Machine-learning estimates, not calculations

## SiC in P63mc, N atom at an interstitial site in the +2 charge state, 4H
ML-estimated r2SCAN results
diffusion barrier: 2.15 eV